Estimates for ideal, clean interfaces

hexagonal Zr$_5$Al$_3$C(0001)/hexagonal LaCu$_2$(10$\bar{1}$1) interface
functional: ML-r2SCAN+rVV10
work of separation: 2.9 J/m2

orthorhombic Fe$_3$Al$_2$Si$_4$(010)/trigonal PtSe$_2$(0001) interface
functional: ML-r2SCAN+rVV10
work of separation: 1.3 J/m2

Fm-3m ScB12(110) on Fd-3m YNi2(110)
functional: ML-r2SCAN+rVV10
work of separation: 4.9 J/m2

fcc Pd(111)/cubic BaNbO$_3$(111) interface
functional: ML-r2SCAN+rVV10
work of separation: 3.8 J/m2